Estimated by a model fitted to DFT

Q: What does ML-estimated r2SCAN+rVV10 give for CuBr (110) (F-43m) grown on ZnIn2Se4 (100) (I-4)?
A: The work of separation is 0.2 J/m².

Q: What does ML-estimated r2SCAN+rVV10 give for Co2AlSi2 (11-20) (P-3m1) grown on YSi2 (103) (I4_1/amd)?
A: The work of separation is 2.2 J/m².

Task: estimate the ML-estimated r2SCAN+rVV10 result for Bi2Al4O9 (010) (Pbam) grown on AlAs (110) (F-43m).
Answer: work of separation 0.8 J/m²

Task: estimate the ML-estimated r2SCAN+rVV10 result for PbF2 (111) (Fm-3m) grown on BaS3 (100) (P-42_1m).
Answer: work of separation 0.7 J/m²

Q: What does ML-estimated r2SCAN+rVV10 give for TaN (100) (Fm-3m) grown on K (110) (Im-3m)?
A: The work of separation is 0.5 J/m².

Q: What does ML-estimated r2SCAN+rVV10 give for Pt3Sn (111)/SiC (110) (zinc blende type) (remark: this method failed its lab check)?
A: The work of separation is 3.3 J/m².

Task: estimate the ML-estimated r2SCAN+rVV10 result for I-4 Ni3P(100) on Pm-3m YZn(111).
Answer: work of separation 3.4 J/m²

Task: estimate the ML-estimated r2SCAN+rVV10 result for Al3Sc(111) on ZrO2(110) (polar orthorhombic hafnia structure) (remark: this method failed a lab check: a work of adhesion's change between two substrates).
Answer: work of separation 1.5 J/m²

Q: What does ML-estimated r2SCAN+rVV10 give for Nb3S4 (10-10) (P6_3/m) grown on HfTe2 (0001) (P-3m1)?
A: The work of separation is 0.9 J/m².

Task: estimate the ML-estimated r2SCAN+rVV10 result for Ti8C5 (01-12) (R-3m) grown on LiAlSi (100) (F-43m) (remark: this method failed a lab check: work of separation).
Answer: work of separation 3.2 J/m²

Q: What does ML-estimated r2SCAN+rVV10 give for TiC (100) (Fm-3m) grown on NiSb (10-11) (P6_3/mmc)?
A: The work of separation is 2.1 J/m².

Q: What does ML-estimated r2SCAN+rVV10 give for Cu (100) (Fm-3m) grown on CaAg (001) (Cmcm)?
A: The work of separation is 2.2 J/m².